ML-DFT-r2SCAN gives KLaNb4O12 [Pmc21, no. 26] a polaron binding energy E_p (holes) of 389 meV.
ML-r2SCAN+rVV10 shifted to the HSE06 gap predicts that C13H18Si2O4 [Cc, no. 9] has an absorption threshold for vertical transitions at α = 10 μm⁻¹ of 4.90 eV.